| Crystal | Symmetry | Functional | Remark | Result |
|---|---|---|---|---|
| interface of InAs with In0.125Al0.875As0.375Sb0.625 on a (001) GaSb substrate | - | ML-HSE06 with spin–orbit coupling | this method failed a lab check | E_v(InAs) - E_v(In0.125Al0.875As0.375Sb0.625) -0.10 eV |
| monoclinic Ga2TiO5 | P21 | ML-r2SCAN+rVV10 | - | κ_L (avg., isotopically pure, 300 K, r2SCAN-BTE) 5.2 W/(m K) |
| interface of GaSb0.0625P0.9375 with AlAs on a (110) ZnS substrate | - | ML-HSE06 with spin–orbit coupling | this method failed a lab check | E_c(AlAs) - E_c(GaP0.9375Sb0.0625) -0.53 eV |
| a-Si-Y-Al-O-N (cation ratio Si:Y:Al = 67:25:8, N/(N+O) = 0.14) | - | ML-r2SCAN with HSE06's shift | a learned potential made the glass; this method failed a lab check | estimated Tauc gap 5.56 eV |